Estimates, from a fitted model

Columns: ML-estimated lattice contribution to the thermal conductivity [W/(m K)]; ML-estimated highest optical mode frequency [cm⁻¹]; ML-estimated bulk modulus B [GPa]; ML-estimated enthalpy of formation ΔH_f [eV per atom]; ML-estimated thermal conductivity [W/(m K)]
Pt2P2Tm = 4.37 463 170 -1.04 17
HoSiAu = 5.8 297 110 -0.84 4.8
HfCoBi = 8.7 213 130 -0.44 9
MnGa0.02Cu2GeTe3.98 = 2.50 239 49 -0.24 2.3
LaMn0.93Sb1.75In0.25 = 1.19 196 55 -0.84 1.4
GaGeO3 = 18.4 789 140 -2.00 18
La0.712Gd0.178Fe4Sb12.02 = 1.36 254 90 -0.22 1.7
Na7P3S11 = 0.85 599 24 -1.02 1.3